Estimates for ideal, clean interfaces

vanadium(110)/C54-structured titanium disilicide (111) was studied in ML-r2SCAN+rVV10 (remark: this method has passed no lab check, and failed one on pairs that react), where its interface separation energy equals 4.2 J/m2.
a cobalt(0001) [P6_3/mmc]/palladium diantimonide (111) [Pa-3] stack was studied in ML-r2SCAN+rVV10, where its work of separation per unit area equals 2.5 J/m2.
Within ML-r2SCAN+rVV10, a Ti2GaC(10-10) [P6_3/mmc]/lead selenide (110) [Fm-3m] stack (remark: this method failed a lab check: work of separation) is found to have a work of separation per unit area of 1.2 J/m2.
a lithium niobite (0001) [P6_3/mmc]/silver selenate (001) [Fddd] stack was studied in ML-r2SCAN+rVV10, where its work of separation per unit area equals 1.1 J/m2.
an iron monoboride (210) [Pnma]/diplatinum silicide (100) [I4/mmm] stack was studied in ML-r2SCAN+rVV10, where its work of separation per unit area equals 2.8 J/m2.
a tungsten(110) [Pm-3n]/hafnium oxide (110) [Fm-3m] stack was studied in ML-r2SCAN+rVV10 (remark: this method failed a lab check: work of separation), where its work of separation per unit area equals 2.7 J/m2.
a copper dialuminide (110) [I4/mcm]/TiIr3(111) [Pm-3m] stack was studied in ML-r2SCAN+rVV10, where its work of separation per unit area equals 4.8 J/m2.
a cadmium selenide (100) [F-43m]/zinc orthostannate (001) [Imma] [spinel (100)] stack was studied in ML-r2SCAN+rVV10, where its work of separation per unit area equals 1.2 J/m2.
a 4H silicon carbide (0001)A/boron subphosphide (01-12) [R-3m] stack was studied in ML-r2SCAN+rVV10, where its work of separation per unit area equals 4 J/m2.
Within ML-r2SCAN+rVV10, a pentaniobium trisilicide (100) [I4/mcm]/Hf3Te2(001) [I4/mmm] stack is found to have a work of separation per unit area of 1.5 J/m2.
a ScRh3(110) [Pm-3m]/tungsten trioxide (001) [P4/nmm] stack was studied in ML-r2SCAN+rVV10 (remark: this method failed a lab check: work of separation), where its work of separation per unit area equals 1.6 J/m2.
a lithium telluride (111) [Fm-3m]/rubidium hexachlorostannate (111) [Fm-3m] stack was studied in ML-r2SCAN+rVV10, where its work of separation per unit area equals 0.3 J/m2.